Approximate values: calculated results with some random noise added.

For the Y_Al-C_O associate in corundum (alumina), approximate hybrid DFT (HSE06) gives the binding energy E_b (energy released on pairing) for C_O′ + Y_Al× -> (C_O–Y_Al)′ as 0.21 eV.
Our approximate hybrid DFT (HSE06) estimate of the binding energy E_b (energy released on pairing) for F_O′ + Zr_Al× -> (F_O–Zr_Al)′ for the Zr_Al-F_O associate in alpha-alumina (R-3c) is about 1.68 eV.
For the binding energy E_b (energy released on pairing) for Ga_As′′ + N_As× -> (Ga_As–N_As)′′ for the N_As-Ga_As associate in ZB gallium arsenide, the approximate hybrid DFT (HSE06) value is -0.20 eV.
If you need the binding energy E_b (energy released on pairing) for F_O• + H_i• -> (F_O–H_i)•• for F on O's site next to interstitial H in HfSiO4 (I41/amd), approximate hybrid DFT (HSE06) gives about -0.47 eV.
For the binding energy E_b (energy released on pairing) for F_O• + W_Hf′′′ -> (F_O–W_Hf)′′ for the W_Hf-F_O associate in monoclinic ordered Hf0.5Zr0.5O2 (Pc, modeled as an ordered alloy) (remark: some electrons of F_O–W_Hf(-2) may be the host's own; some electrons of W_Hf(-3) may be the host's own), the approximate hybrid DFT (HSE06) value is 0.82 eV.
At the approximate hybrid DFT (HSE06) level, the binding energy E_b (energy released on pairing) for Ti_Ga• + Zn_Ga× -> (Ti_Ga–Zn_Ga)• for Ti on Ga's site next to Zn on Ga's site in β-Ga2O3 (C2/m) is 0.43 eV.
Turning to the Y_Zr-N_O associate in monoclinic ordered Hf0.5Zr0.5O2 (Pc, modeled as an ordered alloy), the approximate DFT (r2SCAN) binding energy E_b (energy released on pairing) for N_O•••• + Y_Zr′ -> (N_O–Y_Zr)••• amounts to 0.8 eV.
Based on approximate hybrid DFT (HSE06), the binding energy E_b (energy released on pairing) for Fermi level at the valence band maximum for the H_i-P_Si associate in 3C-silicon carbide (F-43m) is estimated at -0.7 eV.
Approximate hybrid DFT (HSE06) puts the binding energy E_b (energy released on pairing) for Cl_O• + v_Zr′′ -> (Cl_O–v_Zr)′ for the v_Zr-Cl_O associate in monoclinic zirconia (P21/c) (remark: Cl_O–v_Zr can rearrange into a lower defect; the host may rearrange around v_Zr(-2); v_Zr can rearrange into a lower defect) at 3.05 eV.
The table lists the approximate DFT (r2SCAN) binding energy E_b (energy released on pairing) for Mn_Ga′ + v_N× -> (Mn_Ga–v_N)′ for Mn on Ga's site next to a vacancy of N in wurtzite GaN (P63mc) as 1.49 eV.
In the case of the v_Si-C_Si associate in β-silicon nitride (P63/m) (remark: some electrons of C_Si–v_Si(-6) may be the host's own; C_Si–v_Si(-6) may not be converged; C_Si–v_Si can rearrange into a lower defect; C_Si(-4) can rearrange into a lower defect; some electrons of C_Si(-4) may be the host's own; C_Si(-4) may not be converged; v_Si(-4) may not be converged; v_Si can rearrange into a lower defect), the binding energy E_b (energy released on pairing) for Fermi level at the conduction band minimum from approximate hybrid DFT (HSE06) is -1.95 eV.
